Surrogate-model predictions

compound  symmetry  case  functional  remark  ε(2-/3-) − E<sub>v</sub> [eV]
hafnia  Pca2<sub>1</sub>, #29  vacancy–N complex (V<sub>Hf</sub>–N<sub>i</sub>)  estimated HSE06  shallow levels aren't counted  3.23